{"compound": "amorphous Ba78Nb22 oxide", "method": "ML-r²SCAN+rVV10", "remark": "a learned potential made the glass", "energy of formation ΔE_f [eV/atom]": -3.02}